According to ML-HSE06 on a learned potential's paths, interstitial calcium (Caᵢ) diffusion in Pd₂Sn₃Ca₆Se₄S₁₂ (#14) (ion charge: 2, path: the easiest) has a diffusion energy barrier of 0.7 eV.